Estimates, from a fitted model

For each compound: ML-estimated volume per atom [Å³]; ML-estimated shear modulus G [GPa]; ML-estimated formation energy [eV/atom]
MnNiMo3O8 | 10.99 61 -1.92
CoZnSe2O7 | 12.78 31 -1.14
Ce4Nd2S4O5 | 19.34 45 -3.30
HoBr3O9 | 15.07 19 -0.66
hexagonal GdInAg (P-62m) | 23.3 33 -0.48
YFeGe2F10 | 14.18 24 -2.91
Rb2Li3GaO4 | 13.64 30 -2.03
Dy24Ga136 | 19.10 38 -0.35